Predictions of a model fitted to DFT for materials that may not exist (not simulated directly).

We ran ML-DFT (r2SCAN) on a neutral Ge vacancy defect in cubic GePtSr (No. 198) (in the germanium-rich limit) and found that its unrelaxed formation energy is 3.1 eV. We ran ML-DFT (r2SCAN) on hexagonal Al₄N₉PRa₉ (No. 186) (temperature: 300 K) and found that its tunnelling percent of conductivity is 24.